Estimates for ideal, clean interfaces

Within ML-predicted r²SCAN+rVV10, antifluorite-type Na2O(111) covered by Pd(111) (remark: this method failed a lab check: a work of adhesion's change between two substrates) is found to have a work of separation W_sep of 0.8 J m⁻².

Within ML-predicted r²SCAN+rVV10, Pd3S(001) on top of TiB(210) is found to have a work of separation W_sep of 3.6 J m⁻².

Fd-3m LaPt2(110) on F-43m CuCl(110) was studied in ML-predicted r²SCAN+rVV10 (remark: this method failed a lab check: work of separation), where its work of separation W_sep equals 1.9 J m⁻².

Pbam PbZrO3(001) on F-43m InAs(100) was studied in ML-predicted r²SCAN+rVV10, where its work of separation W_sep equals 1.1 J m⁻².

ZrB2(0001) on top of GaSb(111)A was studied in ML-predicted r²SCAN+rVV10 (remark: this method failed a lab check: work of separation), where its work of separation W_sep equals 2.7 J m⁻².

Within ML-predicted r²SCAN+rVV10, NdGa2(10-12) on top of CdSnP2(110) (remark: this method failed a lab check: work of separation) is found to have a work of separation W_sep of 1.9 J m⁻².

P42/nmc Nb4O5(101) on P4/mmm FePt(001) was studied in ML-predicted r²SCAN+rVV10, where its work of separation W_sep equals 2.7 J m⁻².

Within ML-predicted r²SCAN+rVV10, Li(100) on top of ZrRh3(100) is found to have a work of separation W_sep of 2.9 J m⁻².

InS(010) on top of RbPrSe2(0001) was studied in ML-predicted r²SCAN+rVV10, where its work of separation W_sep equals 0.4 J m⁻².

Within ML-predicted r²SCAN+rVV10, MoP2(010) on top of Zr(10-10) is found to have a work of separation W_sep of 4.9 J m⁻².

C40-type TaSi2(0001) covered by Y(0001) was studied in ML-predicted r²SCAN+rVV10 (remark: this method has passed no lab check, and failed one on pairs that react), where its work of separation W_sep equals 3.4 J m⁻².

Fm-3m KI(110) on R-3m RbDyS2(0001) was studied in ML-predicted r²SCAN+rVV10, where its work of separation W_sep equals 0.2 J m⁻².

Within ML-predicted r²SCAN+rVV10, F-43m GaAs(100) on R-3m NaInSe2(10-14) is found to have a work of separation W_sep of 0.7 J m⁻².

Within ML-predicted r²SCAN+rVV10, TaIr3(111) on top of NaCl(100) (remark: this method failed a lab check: work of separation) is found to have a work of separation W_sep of 0.4 J m⁻².

Within ML-predicted r²SCAN+rVV10, Cmcm TaB(010) on P3121 Se(10-10) (remark: this method failed a lab check: work of separation) is found to have a work of separation W_sep of 3.7 J m⁻².

LaMg2(100) on top of CuPN2(101) was studied in ML-predicted r²SCAN+rVV10 (remark: this method failed a lab check: work of separation), where its work of separation W_sep equals 3.5 J m⁻².

TiSb2(112) on top of CoGe2(110) was studied in ML-predicted r²SCAN+rVV10, where its work of separation W_sep equals 2.1 J m⁻².

Within ML-predicted r²SCAN+rVV10, SiO2(0001) (quartz type) covered by Os(0001) (remark: this method failed a lab check: a work of adhesion's change between two substrates) is found to have a work of separation W_sep of 0.4 J m⁻².

Nb3Au(110) on top of Cu2SnTe3(010) was studied in ML-predicted r²SCAN+rVV10, where its work of separation W_sep equals 2.7 J m⁻².

Within ML-predicted r²SCAN+rVV10, Pnma PtGe(001) on Pm-3m LaPd3(100) is found to have a work of separation W_sep of 3.1 J m⁻².

monoclinic MoO2(010) on top of LaInO3(110) was studied in ML-predicted r²SCAN+rVV10 (remark: this method failed a lab check: work of separation), where its work of separation W_sep equals 1.2 J m⁻².

NbP(001) on top of Pd3Te2(010) was studied in ML-predicted r²SCAN+rVV10, where its work of separation W_sep equals 3.2 J m⁻².

Within ML-predicted r²SCAN+rVV10, Ni3Se2(11-20) on top of TmMg(110) is found to have a work of separation W_sep of 3.3 J m⁻².

Ti2GaN(0001) on top of YPd3(110) was studied in ML-predicted r²SCAN+rVV10, where its work of separation W_sep equals 4.5 J m⁻².